Machine-learning estimates, not calculations

1. MoC (10-10) [P-6m2]/HfO2 (111) [P2_1/c]: estimated r²SCAN+rVV10 (remark: this method failed a lab check: work of separation) work of interfacial separation 1.05 J/m²
2. I4/mcm CoSn2(110) on Fd-3m Si(100): estimated r²SCAN+rVV10 (remark: this method failed a lab check: work of separation) work of interfacial separation 2.25 J/m²
3. Ni3Si (110) [Pm-3m]/ScSe (100) [Fm-3m]: estimated r²SCAN+rVV10 work of interfacial separation 2.52 J/m²
4. Fm-3m ThN(100) on P4/mbm Hf3Si2(100): estimated r²SCAN+rVV10 work of interfacial separation 2.99 J/m²
5. Ce (001) deposited on Ti2N (101) (anti-rutile type): estimated r²SCAN+rVV10 (remark: this method has passed no lab check, and failed one on pairs that react) work of separation (WoS) 2.8 J/m²
6. Nb5Ge3 (110) [I4/mcm]/InTe (110) [Fm-3m]: estimated r²SCAN+rVV10 work of interfacial separation 2.29 J/m²
7. KHgF3 (110) [Pm-3m]/BeO (11-20) [P6_3mc]: estimated r²SCAN+rVV10 work of interfacial separation 1.23 J/m²
8. TaN (11-20) [P-62m]/MoB (001) [I4_1/amd]: estimated r²SCAN+rVV10 work of interfacial separation 2.71 J/m²
9. CaMg2Bi2 (10-11) [P-3m1]/MgBe2N2 (10-11) [P-3m1]: estimated r²SCAN+rVV10 work of interfacial separation 0.47 J/m²
10. NbIr (101) [P4/mmm]/Si3N4 (10-10) [P6_3/m]: estimated r²SCAN+rVV10 (remark: this method failed a lab check: work of separation) work of interfacial separation 3.22 J/m²
11. ScGe2 (021) [Cmcm]/VTc (111) [Pm-3m]: estimated r²SCAN+rVV10 work of interfacial separation 4.11 J/m²
12. Pd(111) on B-ended ScB2(0001) (aluminium diboride structure): estimated r²SCAN+rVV10 (remark: this method has passed no lab check, and failed one on pairs that react) work of separation (WoS) 4.68 J/m²
13. C2/m TaSb2(20-1) on P-6m2 MoC(10-10): estimated r²SCAN+rVV10 work of interfacial separation 2 J/m²
14. C2/m NbTe2(20-1) on P-3m1 BaMg2P2(0001): estimated r²SCAN+rVV10 (remark: this method failed a lab check: work of separation) work of interfacial separation 0.56 J/m²
15. YB2 (10-10) [P6/mmm]/HfSe2 (0001) [P-3m1]: estimated r²SCAN+rVV10 (remark: this method failed a lab check: work of separation) work of interfacial separation 1.66 J/m²
16. Ta2Si (101) [I4/mcm]/CoAl (100) [Pm-3m]: estimated r²SCAN+rVV10 work of interfacial separation 5.46 J/m²
17. Co2MnGa (100) [Fm-3m]/PbSe (100) [Fm-3m]: estimated r²SCAN+rVV10 (remark: this method failed a lab check: work of separation) work of interfacial separation 1.73 J/m²
18. Pt (111) [Fm-3m]/BeSiN2 (010) [Pna2_1]: estimated r²SCAN+rVV10 (remark: this method failed a lab check: work of separation) work of interfacial separation 2.6 J/m²
19. Pm-3m BaMoO3(111) on I41/amd LuPO4(110): estimated r²SCAN+rVV10 (remark: this method failed a lab check: work of separation) work of interfacial separation 1.7 J/m²
20. Ta3AlC2 (0001) [P6_3/mmc]/CsF (100) [Fm-3m]: estimated r²SCAN+rVV10 (remark: this method failed a lab check: work of separation) work of interfacial separation 0.33 J/m²
21. Ni2B (101) [I4/mcm]/NiSi (111) [Pnma]: estimated r²SCAN+rVV10 work of interfacial separation 4 J/m²
22. ZrTe (11-20) [P-6m2]/Ru5Si3 (100) [Pbam]: estimated r²SCAN+rVV10 work of interfacial separation 2.95 J/m²
23. C2/m CoGe(110) on Fm-3m ZrO2(110): estimated r²SCAN+rVV10 (remark: this method failed a lab check: work of separation) work of interfacial separation 1.33 J/m²
24. Ti2AlN (10-10) [P6_3/mmc]/TiSi2 (001) [Cmcm]: estimated r²SCAN+rVV10 work of interfacial separation 1.9 J/m²